ML-r²SCAN+rVV10 with HSE06 band edges gives a Cu3Sn(021) (Pmmn)/AlInP2(112) (P-4m2) [zincblende (110)] stack (remark: this method failed a lab check) an Ec − EF at the interface of 1.0 eV.